Estimated by a model fitted to DFT

Formula  Functional  Work of separation [J/m²]
cubic LuPd(100)/pyrite CoS2(100) interface  ML-estimated r²SCAN+rVV10  4.63
α-Ga(001)/orthorhombic Ir2Si(001) interface  ML-estimated r²SCAN+rVV10  2.98
monoclinic Pd7Se2(10-1)/tetragonal ZrSiSe(001) interface  ML-estimated r²SCAN+rVV10  1.11
Fd-3m Si(100) on P4/nmm SrTiN2(001)  ML-estimated r²SCAN+rVV10  2.5